Rough figures, taken from calculations and perturbed at random

monoclinic HfO2, Li atom at an interstitial site beside C replacing an O atom; approximate HSE06; binding energy for C_O(0) + Li_i(+1) → C_O–Li_i(+1) 0.16 eV
C (Fd-3m), Al on C's site next to O on C's site; approximate HSE06; binding energy in the neutral charge state 5.62 eV
β-Ga2O3, F on O's site next to Ge on Ga's site; approximate HSE06; neutral binding energy -0.12 eV
α-Al2O3, C on Al's site next to Zn on Al's site; approximate HSE06; binding energy (positive if they attract) (C_Al(-1) + Zn_Al(-1) → C_Al–Zn_Al(-2)) -0.53 eV
cubic AlAs, Be_Al-V_Al pair; approximate HSE06 (remark: the host may rearrange around Be_Al–v_Al(0); Be_Al–v_Al can rearrange into a lower defect; v_Al can rearrange into a lower defect); binding energy of the neutral pair 0.56 eV
β-Si3N4, C_Si-Mg_Si pair; approximate HSE06; neutral-state association energy 2.88 eV
zinc-blende ZnS, vacancy of S next to a vacancy of S; approximate HSE06; binding energy (Fermi level at mid-gap) 0.26 eV
cubic GaAs, N_As-Se_As complex; approximate HSE06 (remark: the host may rearrange around N_As–Se_As(-1)); complex binding energy, N_As(0) + Se_As(+1) + 2 e⁻ → N_As–Se_As(-1) -0.15 eV
rhombohedral perovskite LaAlO3, complex of substitutional calcium on the lanthanum sublattice and a vacancy on the oxygen site; approximate HSE06; binding energy (positive if they attract) (between neutral defects) 3.97 eV
diamond-cubic Ge (Fd-3m), P substituting for Ge paired with a Ge vacancy; approximate HSE06; neutral complex dissociation energy 1.37 eV
4H-SiC (P63mc), single C atom replacing Si paired with C at an interstitial site at nearest-neighbour distance; approximate HSE06; binding energy for C_Si(0) + C_i(+1) → C_Si–C_i(+1) 3.94 eV
HfZrO4 (Pc), Ga_Hf-Y_Hf pair, an ordered alloy; approximate HSE06 (remark: the host may rearrange around Ga_Hf–Y_Hf(0)); complex binding energy for total charge 0 0.79 eV
quartz (SiO2) (P3221), complex of Sn substituting for Si and an O vacancy; approximate HSE06; binding energy of the 0 complex 2.75 eV
silicon, extra Cl atom between lattice sites paired with Se at a site normally held by Si at nearest-neighbour distance; approximate HSE06; binding energy for E_F pinned at mid-gap 1.19 eV
sinoite (Si2N2O), F on O's site next to P on Si's site; approximate HSE06 (remark: the host may rearrange around F_O(0)); binding energy with pair and constituents neutral 4.06 eV
2H-WSe2 (P63/mmc), complex of O in place of one Se atom and a vacant Se site; approximate HSE06; binding energy for E_F pinned at the valence band's top 0.33 eV